largely disordered Al3Cu on amorphous ZrO2 by ML-r²SCAN (remark: a learned potential made the glass) -> unrelaxed W_sep 2.17 J m⁻²
platinum(001)/TaN-terminated tantalum nitride (0001) (ε-TaN structure) by ML-r2SCAN+rVV10 (remark: this method failed a lab check) -> work of separation (WoS) 2.89 J m⁻²
Cs4TaIn5P8 [I222, no. 23] by ML-HSE -> predicted energy band gap 1.93 eV
SnSiO4 [I-4, no. 82], neutral V(Si) center, Si-rich growth conditions by ML-r²SCAN -> formation enthalpy 13.45 eV
Ru3Os/amorphous zirconia interface by ML-r²SCAN (remark: a learned potential made the glass) -> unrelaxed W_sep 2.15 J m⁻²
Sr3AlIr4 [P4/mmm, no. 123] by ML-r²SCAN -> predicted energy band gap 0.00 eV
ruthenium [P6_3/mmc, no. 194], single copper impurity atom by ML-r²SCAN -> E_sol relative to the pure solute element 0.90 eV
Ta2CoCuGe2 [Pm, no. 6] by ML-r²SCAN -> formation energy from the elements -0.28 eV/atom
Pt with Ga in solid solution (400 K) by ML-r²SCAN -> free energy of grain boundary segregation -0.13 eV
magnesium metastannate [R-3, no. 148] by ML-PBE0 (remark: without LO-TO splitting) -> top zone-centre optical mode 654 cm⁻¹
Nb2CS2/ML titanium trisulfide contact by ML-r2SCAN+rVV10 -> unrelaxed work of adhesion 0.31 J m⁻²
Tc2Os3C [P-3m1, no. 164], (01-11) slab by ML-r²SCAN -> surface energy per unit area 3.35 J m⁻²
Fe6BeGa [Pmma, no. 51], (011) slab by ML-r²SCAN -> vacuum work function 4.37 eV
Ba2V2O7 [C2/m], (010) surface, from the bulk band edges by ML-HSE -> IP 5.91 eV
amorphous Al42La37Zr21 oxide by ML-r2SCAN with HSE06's shift (remark: a learned potential made the glass; this method failed a lab check) -> predicted E_g (Tauc) 5.53 eV
R3m Sb2TeSe2(0001) on Fdd2 TiP2S6(110) by ML-r2SCAN+rVV10 (remark: this method failed a lab check) -> work of interfacial separation 0.16 J m⁻²